Estimates from a network trained on simulations.

ML-r2SCAN+rVV10 run on ζ-Fe2N-type dimolybdenum carbide (110)–rhodium (001) interface (remark: this method failed a lab check) finished: interface separation energy = 4.96 J m-2